Nd4VTeS3Br14 in P-6, No. 174 | ML-DFT (r2SCAN) (remark: 4f levels left out) | r2SCAN Eg w/o SOC: 1.09 eV
Rb4GeS4 in P-421c, No. 114 | ML-DFT (r2SCAN) | r2SCAN Eg w/o SOC: 3.01 eV